# Properties predicted by machine learning for real and hypothetical materials

ML-r2SCAN run on GaPd12Ge3 (P4/mmm) finished: plasma frequency = 2.61 eV
ML-r2SCAN run on Ce6MnGa14Ni9Ir3Pd3 (C2/m) finished: plasma frequency = 2.06 eV